# Machine-learning estimates for possibly hypothetical materials

With ML-r2SCAN+rVV10, we obtain for monolayer PtTe2 on PtTe a unrelaxed work of separation of 0.4 J/m².
With ML-r2SCAN+rVV10, we obtain for 1L-BiOI in contact with Ta(110) a unrelaxed work of separation of 0.8 J/m².
Calculations on monolayer HfS2 on RuAl(110) with ML-r2SCAN+rVV10 yield a unrelaxed work of separation of 1.6 J/m².
Calculations on 1L-ZrSe₂ in contact with In(101) with ML-r2SCAN+rVV10 yield a unrelaxed work of separation of 0.6 J/m².
With ML-r2SCAN+rVV10, we obtain for 1L-PdSe₂ in contact with Cr(110) a unrelaxed work of separation of 4.9 J/m².
Calculations on 1L-Sb₂Te₃ in contact with VTe₂ with ML-r2SCAN+rVV10 yield a unrelaxed work of separation of 0.3 J/m².
Calculations on 1L-arsenene in contact with Os(0001) with ML-r2SCAN+rVV10 yield a unrelaxed work of separation of 2.0 J/m².
Calculations on monolayer PtTe2 on Zn(0001) with ML-r2SCAN+rVV10 yield a unrelaxed work of separation of 0.6 J/m².